Machine-learning estimates, not calculations

ML-estimated r2SCAN+rVV10 gives Fm-3m Cu(100) on Pnma Ni2Si(100) an interface separation energy of 3.7 J m-2.

ML-estimated r2SCAN+rVV10 gives Ga2Se3(010) (Cc) on top of Mg2Si(110) (Fm-3m) an interface separation energy of 1 J m-2.

ML-estimated r2SCAN+rVV10 predicts that TaSi2(0001) (P6_422) on top of Mo3B2(110) (P4/mbm) has an interface separation energy of 4.9 J m-2.

ML-estimated r2SCAN+rVV10 predicts that Bi2TeO6(110) (Cmce) on top of Cu2CdSnS4(001) (I-42m) has an interface separation energy of 0.7 J m-2.

ML-estimated r2SCAN+rVV10 gives CdP2(100) (Pna2_1) on top of GaN(110) (F-43m) an interface separation energy of 0.8 J m-2.

ML-estimated r2SCAN+rVV10 predicts that MgTi2O5(110) (Cmcm) on top of Ca4As2O(001) (I4/mmm) has an interface separation energy of 0.9 J m-2.

ML-estimated r2SCAN+rVV10 predicts that R-3m Bi4Se3(0001) on Pnnm Zr2Se(010) has an interface separation energy of 2.2 J m-2.

ML-estimated r2SCAN+rVV10 gives NiSb(10-10) (P6_3/mmc) on top of WC(10-11) (P-6m2) an interface separation energy of 2.5 J m-2.

ML-estimated r2SCAN+rVV10 gives PbSe(100) (Fm-3m) on top of LaOS(201) (Cmce) an interface separation energy of 0.7 J m-2.

ML-estimated r2SCAN+rVV10 predicts that a Cu(001) coating on SrO(110) (remark: this method failed a lab check: a work of adhesion's change between two substrates) has a work of interfacial separation per unit area of 1.4 J m-2.

ML-estimated r2SCAN+rVV10 gives Fm-3m Rh2P(100) on I-42m Cu2WS4(001) (remark: this method failed a lab check: work of separation) an interface separation energy of 2 J m-2.

ML-estimated r2SCAN+rVV10 predicts that a Ba(110) coating on SrO(001) (remark: this method failed a lab check: a work of adhesion's change between two substrates) has a work of interfacial separation per unit area of 0.4 J m-2.

ML-estimated r2SCAN+rVV10 predicts that P6/mmm AlB2(10-12) on Fm-3m HfO2(111) (remark: this method failed a lab check: work of separation) has an interface separation energy of 1.1 J m-2.

ML-estimated r2SCAN+rVV10 gives Mo(111) (Im-3m) on top of Ta2Si(112) (I4/mcm) an interface separation energy of 4.9 J m-2.

ML-estimated r2SCAN+rVV10 predicts that PtAl(110) (P2_13) on top of YPt3(100) (Pm-3m) has an interface separation energy of 4 J m-2.

ML-estimated r2SCAN+rVV10 predicts that NiTe2(0001) (P-3m1) on top of La2O3(0001) (P-3m1) (remark: this method failed a lab check: work of separation) has an interface separation energy of 0.5 J m-2.

ML-estimated r2SCAN+rVV10 predicts that Ti5Al2C3(0001) (R-3m) on top of RuB2(100) (Pmmn) has an interface separation energy of 4.7 J m-2.

ML-estimated r2SCAN+rVV10 gives Ni3S2(10-11) (R32) on top of Cu3Ge(001) (Pmmn) an interface separation energy of 1.6 J m-2.

ML-estimated r2SCAN+rVV10 gives a Zn(0001) coating on Mo2C(101) (remark: this method has passed no lab check, and failed one on pairs that react) a work of interfacial separation per unit area of 2.7 J m-2.

ML-estimated r2SCAN+rVV10 predicts that ScGe(010) (Cmcm) on top of WTe2(001) (Pmn2_1) has an interface separation energy of 0.9 J m-2.

ML-estimated r2SCAN+rVV10 predicts that La(111) on TaN(10−11) (ε-TaN structure) (remark: this method has passed no lab check, and failed one on pairs that react) has a work of interfacial separation per unit area of 3 J m-2.

ML-estimated r2SCAN+rVV10 predicts that Ba2NF(0001) (R-3m) on top of TlInSe2(100) (I4/mcm) has an interface separation energy of 0.5 J m-2.

ML-estimated r2SCAN+rVV10 gives W(100) (Im-3m) on top of ZnGeN2(100) (Pna2_1) (remark: this method failed a lab check: work of separation) an interface separation energy of 3.6 J m-2.

ML-estimated r2SCAN+rVV10 predicts that P6/mmm AlB2(10-12) on P4/mbm V3B2(100) has an interface separation energy of 5.1 J m-2.

ML-estimated r2SCAN+rVV10 gives I41/amd Sn(110) on Cmcm Fe3Al2Si4(001) an interface separation energy of 2.2 J m-2.

ML-estimated r2SCAN+rVV10 gives P63/mmc Cr2AlC(0001) on I4/mcm Nb5Ge3(101) an interface separation energy of 4.7 J m-2.

ML-estimated r2SCAN+rVV10 gives P-3m1 Ba3MgNb2O9(01-11) on P-4m2 AlGaAs2(001) [zincblende (100)] an interface separation energy of 1.2 J m-2.

ML-estimated r2SCAN+rVV10 predicts that MoTe2(0001) (P6_3/mmc) on top of K3Sb(0001) (P6_3/mmc) has an interface separation energy of 0.3 J m-2.

ML-estimated r2SCAN+rVV10 predicts that Li(110) (Im-3m) on top of LaNi2(100) (Fd-3m) has an interface separation energy of 1.5 J m-2.

ML-estimated r2SCAN+rVV10 predicts that SnSe(010) (Cmcm) on top of BaZrO3(100) (Pm-3m) has an interface separation energy of 0.9 J m-2.

ML-estimated r2SCAN+rVV10 gives Ca(111) (Fm-3m) on top of HfO2(111) (Fm-3m) (remark: this method failed a lab check: work of separation) an interface separation energy of 1 J m-2.

ML-estimated r2SCAN+rVV10 gives ZrB12(110) (Fm-3m) on top of GeTe(11-20) (R3m) (remark: this method failed a lab check: work of separation) an interface separation energy of 1.6 J m-2.